Surrogate-model predictions

Within surrogate r2SCAN+rVV10, NiSi₂(111) (Fm3̄m) on Y₄C₅(010) (Pbam) is found to have a work of interfacial separation of 3.2 J/m². Within surrogate r2SCAN+rVV10, NdTe(100) (Fm3̄m) on Ba₂Nb₅O₉(001) (P4/mmm) is found to have a work of interfacial separation of 1.2 J/m². Within surrogate r2SCAN+rVV10, P4/nmm BaHfN2(001) on I-42d CuAlTe2(110) is found to have a work of interfacial separation of 0.6 J/m². Within surrogate r2SCAN+rVV10, NiAl(110) on top of molybdenum disilicide-type MoSi₂(101) (remark: this method has passed no lab check, and failed one on pairs that react) is found to have a work of separation (WoS) of 3.6 J/m². Pm-3m ScAl3(110) on R-3m PdCoO2(01-12) was studied in surrogate r2SCAN+rVV10, where its work of interfacial separation equals 2.9 J/m². Within surrogate r2SCAN+rVV10, R-3m SrUO4(01-12) on R-3m YOF(0001) is found to have a work of interfacial separation of 1.1 J/m². Within surrogate r2SCAN+rVV10, Al(111) (Fm3̄m) on RbO(011) (Immm) (remark: this method failed a lab check: work of separation) is found to have a work of interfacial separation of 0.4 J/m². YRh₂(111) (Fd3̄m) on MgB₉N(0001) (R3̄m) was studied in surrogate r2SCAN+rVV10 (remark: this method failed a lab check: work of separation), where its work of interfacial separation equals 4.4 J/m². Within surrogate r2SCAN+rVV10, Y₂C(101̄4) (R3̄m) on Co₂B(101) (I4/mcm) is found to have a work of interfacial separation of 3.1 J/m². CoAl(100) (Pm3̄m) on Ta₄AlC₃(0001) (P6₃/mmc) was studied in surrogate r2SCAN+rVV10, where its work of interfacial separation equals 6.6 J/m². R-3m Ba3V2O8(0001) on P63/mmc InGaO3(0001) was studied in surrogate r2SCAN+rVV10, where its work of interfacial separation equals 0.5 J/m². CaH₂(100) (Pnma) on InTaO₄(111̄) (P2/c) was studied in surrogate r2SCAN+rVV10, where its work of interfacial separation equals 1.8 J/m². Within surrogate r2SCAN+rVV10, InTe(111) (Fm3̄m) on Bi₂Te₃(0001) (R3̄m) (remark: this method failed a lab check: work of separation) is found to have a work of interfacial separation of 0.5 J/m². HfGe₂(010) (Cmcm) on TiPtSn(110) (F4̄3m) was studied in surrogate r2SCAN+rVV10 (remark: this method failed a lab check: work of separation), where its work of interfacial separation equals 2.7 J/m². Within surrogate r2SCAN+rVV10, ZnS(111)B (F4̄3m) on BN(0001) (P6₃/mmc) is found to have a work of interfacial separation of 0.4 J/m². Cr₂AlC(0001) (P6₃/mmc) on Gd₂Ti₂O₇(100) (Fd3̄m) was studied in surrogate r2SCAN+rVV10 (remark: this method failed a lab check: work of separation), where its work of interfacial separation equals 1.8 J/m².